Ge₀.₂₇Si₀.₁₄Te₀.₄Se₀.₁₉ glass | ML-r2SCAN+rVV10 (remark: a learned potential made the glass) | formation energy 0.0 eV/atom
amorphous Ag85Ti8Al7 oxide | ML-r2SCAN+rVV10 (remark: a learned potential made the glass) | formation energy -1.1 eV/atom